LaCo₃O₆ (C2/m) by ML-r2SCAN+U => gap to the next-higher conduction band in the same spin channel 0.06 eV
FrNa₂CrH₆ (Fm-3m) by ML-DFT-r2SCAN => gap to the next-higher conduction band in the same spin channel 0.38 eV
C₃₀H₂₆Co₃N₄O₁₀ (P-1) by ML-r2SCAN+rVV10 => gap to the next-higher conduction band in the same spin channel 0.07 eV
PaNiO₄ (I4₁/amd) by ML-r2SCAN+U => gap to the next-higher conduction band in the same spin channel 0.14 eV
Sr₂LaMoO₆ (Pcca) by ML-DFT-r2SCAN => gap to the next-higher conduction band in the same spin channel 0.01 eV
Cs₂Cu(SbO₃)₂ (C2/m) by ML-DFT-r2SCAN => gap to the next-higher conduction band in the same spin channel 1.25 eV
Cs₆Tl₁₂Fe₂Ni₄O₁₅ (R3) by ML-r2SCAN+U => gap to the next-higher conduction band in the same spin channel 0.08 eV
Ca3Nb2CuPt2O13 (P-1) by ML-r2SCAN+U => gap to the next-higher conduction band in the same spin channel 0.49 eV
LiAl₂Ni₂AgCl₁₂ (R3) by ML-DFT-r2SCAN => gap to the next-higher conduction band in the same spin channel 0.02 eV
PdFeSb₄O₁₂ (P2₁/c) by ML-r2SCAN+U => gap to the next-higher conduction band in the same spin channel 0.54 eV
K2LaEuMo3O15 (P21/m) by ML-DFT-r2SCAN => gap to the next-higher conduction band in the same spin channel 0.01 eV
Li₆PuZr₂N₆ (P-31m) by ML-DFT-r2SCAN => gap to the next-higher conduction band in the same spin channel 0.05 eV